TaO(PO4) (P4/n), at 300 K
functional: ML-DFT (r2SCAN)
monoisotopic lattice thermal conductivity: 11.1 W m-1 K-1

AgMnSeO4F2 (Pna21)
functional: ML-r2SCAN+U
predicted energy gap: 1.14 eV